Neural-network predictions for possibly hypothetical materials (not calculations)

Q: What does ML-DFT-r2SCAN give for Y4Fe (No. 139)?
A: The product of resistivity and electron mean free path along the most favourable axis is 19.3 ×10⁻¹⁶ Ω m².